Estimated by a model fitted to DFT

| compound | symmetry | case | theory | remark | result |
|---|---|---|---|---|---|
| corundum (Al2O3) | - | nearest-neighbor pair of N replacing an O atom and Ga at an O site | surrogate HSE06 | shallow levels aren't counted | ε(+4/+2) − E_V 2.09 eV |
| monoclinic HfO2 | - | Si occupying one Hf site immediately neighbouring the Si_O substitutional defect | ML-estimated HSE06 | shallow levels aren't counted | transition level for +6/+4 relative to the VBM 1.75 eV |
| α-quartz SiO2 | P3221 | first-neighbour pair formed by an interstitial K atom and the Si monovacancy | surrogate HSE06 | shallow levels aren't counted | transition level for -1/-2 relative to the VBM 4.85 eV |
| monoclinic ZrO2 | P21/c | nearest-neighbor pair of rhenium on the zirconium site and carbon in place of one oxygen atom | surrogate HSE06 | shallow levels aren't counted | ε(-1/-2) referenced to the valence band edge 4.59 eV |
| silicon | - | Te on Si's site next to interstitial Fe | surrogate HSE06 | shallow levels aren't counted | transition level above valence band (+1/0) 0.89 eV |
| HfZrO4 | Pc | Ca on Zr's site next to Si on O's site, an ordered alloy | estimated HSE06 | shallow levels aren't counted | energy of the +2/0 transition above the valence band top 3.18 eV |